Estimates for ideal, clean interfaces

Calculations on a fcc Cu(100)/cubic Ir(111) stack with estimated r²SCAN+rVV10 yield a work of separation W_sep of 4.21 J/m2.

With estimated r²SCAN+rVV10, we obtain for a cubic CeO2(111)/trigonal La2O3(01-11) stack a work of separation W_sep of 1.61 J/m2.

Calculations on R-3m MoB2(10-14) on P4/nmm AgLaOS(001) with estimated r²SCAN+rVV10 (remark: this method failed a lab check: work of separation) yield a work of separation W_sep of 1.58 J/m2.

With estimated r²SCAN+rVV10, we obtain for an A15 Nb3Au(111)/rhombohedral TlBiS2(0001) stack (remark: this method failed a lab check: work of separation) a work of separation W_sep of 1.86 J/m2.